Estimates, from a fitted model

Slide 4: Ba6Si5C2 at a glance
ML-estimated hardness: 132 HV
Slide 4: ErSi2Pt2 at a glance
ML-estimated hardness: 933 HV